Estimates for ideal, clean interfaces

Cs (100) on MgBe<sub>2</sub>N<sub>2</sub> (10-11) was studied in ML-predicted r2SCAN+rVV10 (remark: this method failed a lab check: work of separation), where its work of separation W<sub>sep</sub> equals 0.22 J/m2.